Estimates, from a fitted model

ML-estimated coefficient of linear thermal expansion [10⁻⁶/K]:
GaCr3Te2: 13.0
LiTbO2 [Pna21, #33]: 11.6
ScSn4B3O10: 12.8
As4Se5: 27.5
HfP1.7As0.3H4O9: 13.6
Rb2ReSeF10: 34.7
Ca4H5C4P2N9: 14.5
NiPt2: 11.3
Ho2InSbO7: 8.6
Ba5HoZr2TaO13: 8.9
Mn2Re2O7: 6.1
MnCuS2: 7.4
HfC0.47N0.47: 6.7
Ag0.01Cu1.99O: 0.0
SrCa3Ni6Ge5: 15.6
CrN2: 6.1
Li0.36Mg0.64: 36.0
IrSb [Fm-3m, #225]: 8.8
CaZr2SiSN4: 7.2
IrO(SO4) [C2/c, #15]: 12.3
Br3NPr2: 18.2
Fe2.272Al0.568O4: 9.2
CBr3: 37.7
Zn2.2Ni0.8N1.098: 13.1